Estimated by a model fitted to DFT

ferroelectric orthorhombic hafnium dioxide, Se-C pair (SeO–CO) by ML-hybrid DFT (HSE06) → association energy for (C_O-Se_O) (q = -2) from C_O (q = -2) + Se_O (q = 0) (isolated defects minus complex) 0.35 eV